Ag2ZrTe3(100) slab [Cmc21, orthorhombic], from the bulk band edges; ML-HSE06 hybrid DFT; IP: 5.26 eV
BaAu2P4(001)/Cu2ZnSiTe4(110) stack; ML-r2SCAN+rVV10 with HSE06 band edges; valence band lineup (BaAu2P4 measured from Cu2ZnSiTe4): -0.07 eV
strontium zirconate/Pb0.5Sr0.5ZrO3, pseudomorphic on BaSn0.5Ti0.5O3(001); an ML model of a dielectric-dependent hybrid + spin-orbit coupling (remark: this method failed a lab check); conduction band lineup (Sr0.5Pb0.5ZrO3 measured from SrZrO3): -0.32 eV
Hf3TiN4 [R-3m], (0001) surface; ML-r2SCAN meta-GGA; adsorption energy of CO calculated with the r²SCAN functional: -2.35 eV
CaSn3/indium phosphide (100) interface; ML-r2SCAN with HSE06 band edges (remark: this method failed a lab check); barrier height ΦBn: 0.05 eV
FeF2 [Fm-3m], (111) surface, from the bulk band edges; ML-r2SCAN+U; IP: 5.82 eV
Ac3Cu4Ge4(011) slab [Immm, orthorhombic]; ML-DFT (PBEsol); vacuum work function: 3.23 eV
CaLaMg(310) slab [P42/n, tetragonal]; ML-r2SCAN meta-GGA; vacuum work function: 3.00 eV
orthorhombic calcium stannate (001)/copper germanium sulfide (010) stack; ML-r2SCAN+rVV10 with HSE06 band edges; valence band lineup (CaSnO3 measured from Cu2GeS3): -2.98 eV
nickel(111) on orthorhombic perovskite-type lanthanum scandate (010); ML-r2SCAN+rVV10 (remark: this method failed a lab check); reversible work per unit area to separate the interface into two free surfaces: 1.55 J m⁻²
amorphous Si78Sc16Mg6 oxide; ML-HSE06 hybrid DFT (remark: a learned potential made the glass); predicted bandgap with tail states: 5.73 eV
Sc7NCl12 [R-3, rhombohedral]; ML-r2SCAN meta-GGA; predicted band gap: 0.00 eV
KGaPo2(110) slab [I4/mcm, tetragonal]; ML-r2SCAN meta-GGA; surface energy per unit area: 0.21 J m⁻²
MgCdO2 [R-3m, rhombohedral]; ML-r2SCAN meta-GGA (remark: without LO-TO splitting); ω_max(Γ): 524 cm⁻¹
monolayer WSSe (Se side down) on a molybdenum(111) electrode; ML-r2SCAN+rVV10 with HSE06 band edges (remark: this method failed a lab check); barrier height ΦBn: 0.75 eV
PbSn0.25Zr0.75O3/K0.5Ag0.5Ta0.25Nb0.75O3, pseudomorphic on PrScO3(001); an ML model of a dielectric-dependent hybrid + spin-orbit coupling (remark: this method failed a lab check); conduction band lineup (K0.5Ag0.5Ta0.25Nb0.75O3 measured from PbZr0.75Sn0.25O3): -0.99 eV
FeB4 [I4/m]; ML-DFT (PBEsol); resistivity ρ at 300 K: 32.8 uOhm cm
monolayer GaS on Bi(0001); ML-r2SCAN+rVV10 with HSE06 band edges (remark: this method failed a lab check); barrier height ΦBn: 0.48 eV
Sc12Si5S28 [P1], neutral S vacancy, S-rich; ML-r2SCAN meta-GGA; defect formation energy: 2.44 eV
InBr2F [Immm, orthorhombic]; ML-r2SCAN+rVV10; CBM effective mass: 0.38 m_e
palladium monogermanide/F-terminated diamond(100) interface; ML-r2SCAN with HSE06 band edges (remark: this method failed a lab check); barrier height ΦBn: 1.57 eV
boron arsenate [P3121, trigonal]; ML-r2SCAN meta-GGA; predicted band gap: 5.23 eV
amorphous Y0.7Pr0.3O1.5 on InAs; ML-r2SCAN with hybrid band edges (remark: a learned potential made the glass; this method failed a lab check; 4f levels left out); electron injection barrier: 3.12 eV
SrCaZnSb2 [Cmc21], (010) surface, from the bulk band edges; ML-HSE06 hybrid DFT; IP: 2.65 eV